Neural-network predictions for materials that may not exist (not calculations)

glassy 93TeO$_{2}$–7Y$_{2}$O$_{3}$ (mol%) by ML-r2SCAN with HSE06's shift (remark: a learned potential made the glass; this method failed a lab check) -> predicted Tauc-plot optical bandgap 3.63 eV
glassy 73HfO$_{2}$-22TiO$_{2}$-5SiO$_{2}$ (mol%) by ML-r2SCAN with HSE06's shift (remark: a learned potential made the glass; this method failed a lab check) -> predicted Tauc-plot optical bandgap 4.33 eV
amorphous K43Si35Mo15B7 oxide by ML-r2SCAN with HSE06's shift (remark: a learned potential made the glass; this method failed a lab check) -> predicted Tauc-plot optical bandgap 4.48 eV
amorphous As47Sb28Se25 by ML-r2SCAN with HSE06's shift (remark: a learned potential made the glass; this method failed a lab check) -> predicted Tauc-plot optical bandgap 0.67 eV